Within ML-r2SCAN+rVV10, the (001) face of Mg4Hf3S10 in I4/mmm is found to have an ionisation energy of 5.9 eV.
Within ML-r2SCAN+rVV10, the (201) face of RaAtF in P4/nmm is found to have an ionisation energy of 5.1 eV.
The (331) face of PbPaF6 in Fm-3m was studied in ML-r²SCAN, where its ionisation energy equals 4.1 eV.
Within ML-r²SCAN, the (110) face of Na2ZnGeSe4 in I-42m is found to have an ionisation energy of 4.2 eV.
The (111) face of Sr7CdO8 in Fm-3m was studied in ML-r²SCAN, where its ionisation energy equals 3.4 eV.
The (102) face of LaYRe4O17 in P-1 was studied in ML-r²SCAN, where its ionisation energy equals 8.3 eV.
The (102) surface of CsCuI2 in I-42d was studied in ML-r2SCAN+rVV10, where its ionisation energy equals 4.4 eV.
The (11-20) surface of Ag2ZnPtS4 in P3m1 was studied in ML-r2SCAN+rVV10, where its ionisation energy equals 5.7 eV.
The (310) face of Li4NbO4 in I4/m was studied in ML-r²SCAN, where its ionisation energy equals 3.6 eV.
The (211) face of Fr3OBr in Pm-3m was studied in ML-r²SCAN, where its ionisation energy equals 2.1 eV.
The (100) face of SrTaAsO6 in Pna21 was studied in ML-r²SCAN, where its ionisation energy equals 6.7 eV.
The (120) face of ZnSiAs2 in Pna21 was studied in ML-r²SCAN, where its ionisation energy equals 5.2 eV.
Within ML-r²SCAN, the (112) face of GePO3N in P1 is found to have an ionisation energy of 7.6 eV.
Within ML-r²SCAN, the (010) face of C4H10N2O in P21/c is found to have an ionisation energy of 5.4 eV.
Within ML-r²SCAN, the (114) face of Mg3MnTe4 in P-4m2 is found to have an ionisation energy of 5.8 eV.
The (101) surface of NaAgO in I4/mmm was studied in ML-r²SCAN, where its ionisation energy equals 3.8 eV.